Estimates, from a fitted model

Columns: ML-estimated coefficient of thermal conductivity [W/(m K)]; ML-estimated formation energy [eV per atom]; ML-estimated shear modulus G [gigapascals]
Mn3Co20Sn6 | 15.2 -0.10 62
FeHo2O4 (space group C2/m, no. 12) | 3.00 -3.2 59
boron selenide (space group P21/c, no. 14) | 8.1 -0.23 11
Ir0.232Zr0.348Rh0.36Se2 | 3.88 -0.79 28
Sr2CaSb2 | 1.67 -1.1 19
Nb6InTe2 | 6.6 -0.27 58
Fe0.94Pd0.06Pt (space group P4/mmm, no. 123) | 63 -0.24 90
Li6Zr3Mo2S3O24 | 2.05 -2.4 31
Sm2MgSe4 | 1.88 -1.9 21
DyMnSb2 | 9.8 -0.72 31
Sr2Ge7N10 | 7.3 -0.48 72
Mg2Si0.41Ge0.59 | 3.96 -0.32 47
ZrRuBi | 7.8 -0.48 51
Pb2PdF6 | 1.15 -2.1 19
ZnRu2Br8 | 0.90 -0.61 7.8
ScGaSb | 21.9 -0.72 42